Within ML-r2SCAN+rVV10, Ga(010) deposited on AlF3(11−20) (rhombohedral trifluoride structure) (remark: this method failed a lab check) is found to have an adhesion energy Wad (capped at twice the metal's surface energy) of 0.238 J/m2.

Within ML-r2SCAN+rVV10, Sc(0001) deposited on BeO(11−20) (wurtzite structure) (remark: this method failed a lab check) is found to have an adhesion energy Wad (capped at twice the metal's surface energy) of 1.27 J/m2.

Within ML-r2SCAN+rVV10, CuPd(110) deposited on RuB2(210) (ruthenium diboride structure) (remark: this method failed a lab check) is found to have an adhesion energy Wad (capped at twice the metal's surface energy) of 3.45 J/m2.

Na(110) deposited on LaB6(111) (calcium hexaboride structure) was studied in ML-r2SCAN+rVV10 (remark: this method failed a lab check), where its adhesion energy Wad (capped at twice the metal's surface energy) equals 0.54 J/m2.